Approximate values: calculated results with some random noise added.

Going by approximate HSE06 + SOC, the CBO (Hg0.0625Zn0.9375Se relative to Hg0.1875Mg0.8125S) for Hg0.1875Mg0.8125S/Hg0.0625Zn0.9375Se on GaAs(001) should be 0.49 eV.
The value we adopt for the approximate HSE06 + SOC CBO (InAs relative to In0.5625Al0.4375P) of InxAl1−xP (x = 0.5625)/InAs grown on InP(001) is about -0.66 eV.
We report the approximate dielectric-dependent hybrid + SOC CBO (LaScO3 relative to SrHfO3) for SrHfO3/LaScO3 grown on LaScO3(001) (remark: this method failed a lab check: barrier for electrons) as 0.35 eV.
Here the CBO (Ba0.5Pb0.5TiO3 relative to LaScO3) for LaScO3/BaxPb1−xTiO3 (x = 0.5) grown on Ba0.5Pb0.5TiO3(001) (remark: this method failed a lab check: barrier for electrons) is given by approximate dielectric-dependent hybrid + SOC as about -2.87 eV.
System: MgS0.375Se0.25Te0.375/MgSe1−xTex (x = 0.1875) grown on ZnTe(001); functional: approximate HSE06 + SOC; CBO (MgSe0.8125Te0.1875 relative to MgS0.375Se0.25Te0.375): about -0.09 eV.
System: InP/In0.625Al0.375As0.875P0.125 on InP(110); functional: approximate HSE06 + SOC; CBO (In0.625Al0.375As0.875P0.125 relative to InP): about 0.21 eV.
Property: CBO (YGa0.25Lu0.75O3 relative to LaScO3); system: LaScO3/YGaxLu1−xO3 (x = 0.25) grown on YGa0.25Lu0.75O3(001) (remark: this method failed a lab check: barrier for electrons); approximate dielectric-dependent hybrid + SOC value: about 0.4 eV.
At the approximate dielectric-dependent hybrid + SOC level, the CBO (BaSnO3 relative to BaTiO3) for BaTiO3/BaSnO3 grown on Sr0.5Pb0.5Zr0.5Hf0.5O3(001) (remark: this method failed a lab check: barrier for electrons) is -0.89 eV.
In the approximate HSE06 + SOC description of AlSb/GaSb grown on AlSb(110), the CBO (GaSb relative to AlSb) is about -0.56 eV.
Within the approximate HSE06 + SOC approximation, the CBO (GaP0.25Sb0.75 relative to Zn0.25Cd0.75Se) for Zn0.25Cd0.75Se/GaP0.25Sb0.75 on InP(110) (remark: this method failed a lab check: barrier for electrons) takes the value 0.87 eV.
With approximate HSE06 + SOC, the CBO (GaAs relative to In0.125Al0.625Ga0.25As) for In0.125Al0.625Ga0.25As/GaAs grown on GaAs(110) is -0.47 eV.
Note on AlAs0.0625P0.9375/Al0.25Ga0.75P on AlP(110): CBO (Al0.25Ga0.75P relative to AlAs0.0625P0.9375) with approximate HSE06 + SOC is about 0.2 eV.
Going by approximate HSE06 + SOC, the CBO (Cd0.5Mg0.5S relative to GaAs0.375P0.625) for GaAs0.375P0.625/Cd0.5Mg0.5S on GaAs(110) (remark: this method failed a lab check: barrier for electrons) should be -0.3 eV.
According to approximate HSE06 + SOC, the CBO (In0.5625Al0.4375As0.75P0.25 relative to In0.9375Ga0.0625P) for In0.9375Ga0.0625P/In0.5625Al0.4375As0.75P0.25 on In0.5Ga0.5As(001) equals 0.1 eV.
Estimated CBO (SrZrO3 relative to Ca0.5Pb0.5SnO3) for Ca0.5Pb0.5SnO3/SrZrO3 on PrScO3(001) (remark: this method failed a lab check: barrier for electrons) (approximate dielectric-dependent hybrid + SOC): 1.24 eV.
Approximate HSE06 + SOC CBO (In0.1875Ga0.8125As0.5625P0.4375 relative to Al0.75Ga0.25As) for AlxGa1−xAs (x = 0.75)/In0.1875Ga0.8125As0.5625P0.4375 grown on GaAs(001): -0.22 eV.
When KTaO3/CaSnO3 on KNbO3(001) (remark: this method failed a lab check: barrier for electrons) is treated with approximate dielectric-dependent hybrid + SOC, the CBO (CaSnO3 relative to KTaO3) is 0.18 eV.
Based on approximate HSE06 + SOC, the CBO (In0.9375Al0.0625P relative to In0.125Ga0.875As0.5625P0.4375) for In0.125Ga0.875As0.5625P0.4375/InxAl1−xP (x = 0.9375) grown on GaAs(001) is estimated at about -0.31 eV.
